Surrogate-model predictions

rhombohedral NiS (02-21)/cubic SiGe (110) / ML-r2SCAN+rVV10 (remark: this method failed a lab check: work of separation) / work of separation 1.86 J m-2